Estimates, from a fitted model

# ML-estimated band gap [eV]
rhombohedral MnCuO3 (manganese copper oxide) [R-3, no. 148] is 1.2
CsAsS2 is 2.6
Sr2NbBiO6 (strontium niobium bismuth oxide) is 2.9
Mn(SnTe2)2 is 0.37
RbNb3(SeO6)2 is 3.5
Cs2BTa5O15 is 3.9
Hg4BiP1.14Br4.86 is 2.1
EuCuS2 (europium copper sulfide) is 1.7
Eu4Sb1.9As0.1O is 0.71
Sr3Pr(PO4)3 is 6.9
Hg0.8Zn0.2Se (mercury zinc selenide) is 0.40
CdS0.97Se0.03 is 2.4
BaTiN2 is 1.6
Cu0.5SnHg0.0525Pb1.6975S4 is 1.2
RbSnCl1.2H1.8 [Pm-3m] is 4.0
CaSr2Sb2 (calcium strontium antimonide) is 1.5
Ge0.4Si0.6O2 is 7.1
Cs2RbFeCl6 (cesium rubidium iron chloride) is 2.2
CdSnSb2 (cadmium tin antimonide) is 0.09
P0.75S0.25 is 1.7
CuC0.94S0.952N0.952Br0.06 is 3.8
Ca(NaS)2 is 4.1
V0.06Ti0.94ZnO3 (vanadium titanium zinc oxide) is 3.3
K2RbFeF6 (potassium rubidium iron fluoride) is 3.9
triclinic FeTeI7 [P1, no. 1] is 1.4
LaBSeS2 [Cmc21] is 2.6
BaAl2S4 (barium aluminum sulfide) is 5.0
Al0.01Ga0.99Sb (aluminum gallium antimonide) is 0.72
RbLi11V4S16 (rubidium lithium vanadium sulfide) is 2.1
Li2.5Fe0.5N is 1.3
Y2Ag6Sn3Hg3O15 is 2.1
CsAlI3 is 3.4